# Surrogate-model predictions for materials that may not exist

With ML-r2SCAN+rVV10, we obtain for iridium(110) grown on Na<sub>2</sub>PtO<sub>2</sub>(011) (remark: this method failed a lab check) a work of separation of 1.42 J m⁻². With ML-r2SCAN+rVV10, we obtain for cobalt monosilicide (100) grown on copper niobium selenide (110) (remark: this method failed a lab check) a work of separation of 1.26 J m⁻². With ML-r2SCAN+rVV10, we obtain for thallium bismuth sulfide (01-12) grown on barium antimonate (10-12) (remark: this method failed a lab check) a work of separation of 0.76 J m⁻². Calculations on HfPdSn(100) grown on BiCuS<sub>2</sub>(001) with ML-r2SCAN+rVV10 (remark: this method failed a lab check) yield a work of separation of 1.58 J m⁻². With ML-r2SCAN+rVV10, we obtain for titanium(0001) grown on Nb<sub>4</sub>AlC<sub>3</sub>(0001) (remark: this method failed a lab check) a work of separation of 4.83 J m⁻². Calculations on Ba<sub>2</sub>Bi<sub>2</sub>O<sub>5</sub>(100) grown on boron subphosphide (01-12) with ML-r2SCAN+rVV10 (remark: this method failed a lab check) yield a work of separation of 2.06 J m⁻². With ML-r2SCAN+rVV10, we obtain for germanium monosulfide (100) grown on molybdenum mononitride (11-20) (remark: this method failed a lab check) a work of separation of 1.87 J m⁻². Calculations on aluminum(111) grown on SrAgP(0001) with ML-r2SCAN+rVV10 (remark: this method failed a lab check) yield a work of separation of 0.89 J m⁻². With ML-r2SCAN+rVV10, we obtain for sodium fluoride (100) grown on yttrium oxide (110), coincidence cell 2 (remark: this method failed a lab check) a work of separation of 0.72 J m⁻². With ML-r2SCAN+rVV10, we obtain for Fm-3m VN(100) on P4/nmm BaZrN2(001) (remark: this method failed a lab check) a work of separation of 0.85 J m⁻². Calculations on Pm-3n Nb3Au(100) on P63/mcm Zr5Ge3(10-10) with ML-r2SCAN+rVV10 (remark: this method failed a lab check) yield a work of separation of 4.18 J m⁻². Calculations on F-43m LuNiSb(110) on F-43m InP(110) with ML-r2SCAN+rVV10 (remark: this method failed a lab check) yield a work of separation of 1.74 J m⁻². With ML-r2SCAN+rVV10, we obtain for Fm-3m CaO(100) on R-3m Bi2Te3(0001) (remark: this method failed a lab check) a work of separation of 0.33 J m⁻². With ML-r2SCAN+rVV10, we obtain for triiron silicide (110) grown on LiC(011) (remark: this method failed a lab check) a work of separation of 1.13 J m⁻². Calculations on CaMg<sub>2</sub>Sb<sub>2</sub>(0001) grown on AgYTe<sub>2</sub>(001) with ML-r2SCAN+rVV10 (remark: this method failed a lab check) yield a work of separation of 0.67 J m⁻². Calculations on MgAg(110) grown on barium sulfide (100), coincidence cell 2 with ML-r2SCAN+rVV10 (remark: this method failed a lab check) yield a work of separation of 0.61 J m⁻². With ML-r2SCAN+rVV10, we obtain for Fm-3m Pd(100) on Pa-3 PtP2(100) (remark: this method failed a lab check) a work of separation of 3.68 J m⁻². With ML-r2SCAN+rVV10, we obtain for aluminum(110) grown on bismuth orthosilicate (110) (remark: this method failed a lab check) a work of separation of 1.50 J m⁻². With ML-r2SCAN+rVV10, we obtain for Fm-3m Au(100) on Pnma SrZnO2(100), fit 2 (remark: this method failed a lab check) a work of separation of 0.99 J m⁻². Calculations on lanthanum lutetium oxide (100) grown on hexagonal boron nitride (0001) with ML-r2SCAN+rVV10 (remark: this method failed a lab check) yield a work of separation of 0.41 J m⁻². Calculations on potassium chloride (110) grown on cubic tantalum nitride (100) with ML-r2SCAN+rVV10 (remark: this method failed a lab check) yield a work of separation of 0.47 J m⁻². With ML-r2SCAN+rVV10, we obtain for Pnnm FeSe2(001) on P-3m1 TiSe2(0001) (remark: this method failed a lab check) a work of separation of 0.48 J m⁻². With ML-r2SCAN+rVV10, we obtain for titanium ditelluride (0001) grown on TiRe(100), coincidence cell 2 (remark: this method failed a lab check) a work of separation of 2.37 J m⁻². Calculations on cadmium telluride (110) grown on chromium antimonide (10-10) with ML-r2SCAN+rVV10 (remark: this method failed a lab check) yield a work of separation of 0.91 J m⁻². With ML-r2SCAN+rVV10, we obtain for titanium disilicide (001) [Fddd] grown on hafnium dodecaboride (110) (remark: this method failed a lab check) a work of separation of 3.77 J m⁻². Calculations on scandium digermanide (010) grown on tantalum(V) nitride (110) with ML-r2SCAN+rVV10 (remark: this method failed a lab check) yield a work of separation of 1.91 J m⁻². With ML-r2SCAN+rVV10, we obtain for Fm-3m CsF(100) on Pna21 LiB3O5(100) (remark: this method failed a lab check) a work of separation of 0.66 J m⁻². With ML-r2SCAN+rVV10, we obtain for titanium aluminide (101) grown on zinc thiogallate (100) (remark: this method failed a lab check) a work of separation of 1.67 J m⁻². Calculations on Pnma ZrPtGe(100) on R-3m CaGa2As2(10-14) with ML-r2SCAN+rVV10 (remark: this method failed a lab check) yield a work of separation of 2.40 J m⁻². With ML-r2SCAN+rVV10, we obtain for Fm-3m TiN(100) on Pnma LaBO3(101) (remark: this method failed a lab check) a work of separation of 0.91 J m⁻². With ML-r2SCAN+rVV10, we obtain for P3121 BaZnO2(0001) on R-3m KLaTe2(10-14) (remark: this method failed a lab check) a work of separation of 1.12 J m⁻². With ML-r2SCAN+rVV10, we obtain for iron(II) fluoride (101) grown on titanium monoboride (001), coincidence cell 2 (remark: this method failed a lab check) a work of separation of 2.82 J m⁻².